Estimated by a model fitted to DFT

* cubic ScRh₃ (111) deposited on trigonal MgO₂H₂ (0001): ML-predicted r2SCAN+rVV10 (remark: this method failed a lab check: work of separation) work of separation 0.9 J m-2
* CuAu (101) coating on polar orthorhombic hafnia-type ZrO₂ (110): ML-predicted r2SCAN+rVV10 (remark: this method failed a lab check: a work of adhesion's change between two substrates) work of separation 1.2 J m-2
* hexagonal Tc (10-11) deposited on cubic RuAl (111): ML-predicted r2SCAN+rVV10 work of separation 5.2 J m-2
* cubic PrMg (100) deposited on trigonal MgO₂H₂ (0001): ML-predicted r2SCAN+rVV10 (remark: this method failed a lab check: work of separation) work of separation 0.7 J m-2